(0001)-oriented TmBeAl surface [P6̄m2, hexagonal]; ML-GGA-PBEsol; surface energy per unit area: 1.7 J/m^2
Sr₂MgAu₃As₄ [P4̄m2, tetragonal]; ML-r²SCAN; Drude plasma energy ħΩ_p: 4.2 eV
ZnSbF₇ [P1̄, triclinic]; ML-r2SCAN and r2SCAN+rVV10; static dielectric constant κ: 5.6
(110)-oriented SrBi₂Se₄ surface [Cmcm, orthorhombic], from the bulk band edges; ML-r2SCAN+rVV10; ionization potential: 5.4 eV
NiAs(101̄0) on a monoclinic HfZrO₄(001) [ferroelectric hafnia (100)] substrate, coincidence cell 3; ML-r2SCAN+rVV10 with HSE06 band edges (remark: this method failed a lab check); Schottky barrier Φn: 1.8 eV
(131)-oriented HfTa₈NiGa₂ surface [Cccm, orthorhombic]; ML-r²SCAN; surface energy per unit area: 2.4 J/m^2
a-Ta₁₉Ge₁₁.₂O₆₉.₈; ML-r2SCAN+rVV10 (remark: a learned potential made the glass); per-atom formation energy: -2.6 eV/atom
ZnSiP2 [I-42d], Zn migration by the vacancy mechanism, charge: 2, path: the easiest; ML-HSE06 on a learned potential's paths; migration barrier Em: 1.3 eV
Li₆Mn₉O₂₀ [P1̄, triclinic]; ML-r2SCAN+U; compression modulus: 109 GPa
a-SiO₂/(Ac,Sn)Ox/a-HfO₂ (Ac:Sn = 50:50 in the interlayer); ML-r²SCAN (remark: a learned potential made the glass; this method failed a lab check; the HfO2 is largely crystalline); threshold-voltage change (ΔVTH): -0.40 V
Ca₆IrNi₂ [P2₁/c, monoclinic]; ML-r²SCAN; Drude plasma energy ħΩ_p: 2.1 eV
Sn [Fd3̄m, cubic], isolated Ru solute atom; ML-r²SCAN; solution enthalpy referenced to the pure solute element: 2.1 eV